Properties predicted by machine learning

Compound & Space group & Method & Estimated band gap [eV] \\
\hline
Cs2TiCe3O9 & P-1 & ML-HSE06 & 3.8 \\
EuPt₂Si₂ & I4/mmm & ML-HSE06 & 0.0 \\